Estimates, from a fitted model

# ML-estimated Debye characteristic temperature [K]; ML-estimated highest phonon frequency [cm⁻¹]
Ni₀.₇₅Co₂.₂₅In₂Se₂ | 268 290
Cu₀.₇₁Ni₀.₂₉As₃ | 295 290
S₁₇H₈ | 207 2000
Nb₂₀.₄Ru₅.₇Ir₀.₁Ge₃.₈ | 407 290
Na₂MgO₂ | 580 500
NaAs | 242 250
YB₂Si₂ | 582 750
ScTiCdC | 410 590
Eu₂Pt₂Al | 193 230
AlNi2B | 503 690
LaV₃B₆As₂Ir₈ | 332 650
Ca₂RhGe₃ | 310 280
Li₄SiS₄ (lithium orthothiosilicate) | 406 580
SmMnB3.2O0.8 (Pbam) | 617 890
Ni₂Fe₁₂Ge₇ | 378 320
Cs₀.₀₂Li₁.₉₈S | 551 410
SmNi₂B | 327 580
Ca₂Tb₃Co₃CuGe₈ | 329 300
Tb₃ZrSb₅ | 242 190
Se₁.₇₁Fe₀.₂₉P | 206 450
Fe₀.₉₃Co₀.₀₇Sb₂S₄ | 240 360
SrRu₄Co₃O₁₂ | 501 680
SrGa₂Ir₃ | 303 260
Al₄S₇Sn | 304 520